These calculated values have been blurred a little, so none is exact.

The approximate PBE0 functional places the E_bind ((Mg(Al)-Mg(Al))′ from Mg(Al)′ + Mg(Al)×, energy released on pairing) for Mg on Al's site next to Mg on Al's site in α-Al2O3 (R-3c) at -0.02 eV.
Approximate HSE06 hybrid DFT puts the E_bind (Fermi level at the valence band maximum, energy released on pairing) for Al on Si's site next to interstitial H in 3C-SiC (F-43m) (remark: Al_Si(0) may not be converged) at 1.15 eV.
The entry for the chlorine-vacancy pair (ClS–VS) in tungstenite (tungsten(IV) sulfide) (P6₃/mmc) records the approximate r2SCAN meta-GGA E_bind ((Cl(S)-V(S))× from Cl(S)• + V(S)′, energy released on pairing) as 0.31 eV.
In approximate HSE06 hybrid DFT, the E_bind (Fermi level at the conduction band minimum, energy released on pairing) associated with C on Al's site next to Zn on Al's site in alpha-Al2O3 (R-3c) (remark: C_Al–Zn_Al(-6) has rearranged away from the named sites; the host may rearrange around C_Al–Zn_Al(-6); C_Al–Zn_Al(-6) may not be converged; the host may rearrange around C_Al(-3)) is 1.94 eV.
The approximate HSE06 hybrid DFT E_bind (Fermi level at the conduction band minimum, energy released on pairing) for the beryllium-beryllium pair (BeAl–BeAl) in zinc-blende aluminium arsenide (F-43m) is -0.38 eV.
Approximate r2SCAN meta-GGA | the indium-titanium pair (InHf–TiHf) in monoclinic hafnium(IV) oxide (P2₁/c) | E_bind ((In(Hf)-Ti(Hf))′ from In(Hf)′ + Ti(Hf)×, energy released on pairing) | 0.2 eV
Applied to B on Si's site next to C on Si's site in 4H-SiC (P63mc), approximate HSE06 hybrid DFT gives the E_bind ((B(Si)-C(Si))• from B(Si)× + C(Si)× + h⁺, energy released on pairing) as 0.71 eV.
The table lists the approximate HSE06 hybrid DFT E_bind ((Fe(Ga)-In(Ga))• from Fe(Ga)• + In(Ga)×, energy released on pairing) for the iron-indium pair (FeGa–InGa) in monoclinic gallium sesquioxide as about 0.4 eV.
Approximate HSE06 hybrid DFT E_bind (Fermi level in the middle of the gap, energy released on pairing) for the fluorine-indium pair (FO–InZn) in wurtzite zinc monoxide: about -0.82 eV.
Turning to the gallium-platinum pair (GaSi–PtSi) in diamond cubic elemental silicon (Fd-3m), the approximate HSE06 hybrid DFT E_bind (Fermi level at the conduction band minimum, energy released on pairing) amounts to -0.14 eV.
Q: What is the approximate HSE06 hybrid DFT E_bind (Fermi level in the middle of the gap, energy released on pairing) for the magnesium-vacancy pair (MgTi–VO) in anatase titanium(IV) oxide (I4₁/amd)? A: 0.27 eV.
In the case of the aluminum-indium pair (AlSn–InSn) in rutile tin(IV) oxide, the E_bind ((Al(Sn)-In(Sn))′ from Al(Sn)× + In(Sn)′, energy released on pairing) from approximate HSE06 hybrid DFT is about 0.34 eV.
The entry for the carbon-scandium pair (CO–ScHf) in ordered Hf₀.₅Zr₀.₅O₂ (Pc, atomically ordered alloy) records the approximate HSE06 hybrid DFT E_bind ((C(O)-Sc(Hf))′′′ from C(O)′′ + Sc(Hf)′, energy released on pairing) as -0.96 eV.
For C on Si's site next to C on Si's site in beta-Si3N4 (P63/m), we find the approximate r2SCAN meta-GGA E_bind ((C(Si)-C(Si))× from C(Si)× + C(Si)×, energy released on pairing) to be about 0.08 eV.
The approximate r2SCAN meta-GGA value of the E_bind ((Cl(O)-Li(Ga))•• from Cl(O)• + Li(Ga)•, energy released on pairing) for the chlorine-lithium pair (ClO–LiGa) in β-gallium sesquioxide (C2/m) (remark: the host may rearrange around Cl_O–Li_Ga(+2)) is 0.72 eV.
Checked the approximate HSE06 hybrid DFT E_bind (Fermi level at the conduction band minimum, energy released on pairing) for the arsenic-manganese pair (AsN–MnGa) in hexagonal gallium mononitride and got -0.5 eV.
